Machine-learning estimates, not calculations

tetragonal Ti2N(110)/orthorhombic PdGe(011) interface | surrogate r²SCAN+rVV10 | work of interfacial separation 3.62 J/m²
trigonal Ti3O(10-10)/Ruddlesden-Popper Ba2ZrS4(001) interface | surrogate r²SCAN+rVV10 (remark: this method failed a lab check: work of separation) | work of interfacial separation 1.78 J/m²